Estimates, from a fitted model

The ML-estimated band gap of BiRbSe4Si takes the value 1.5 eV.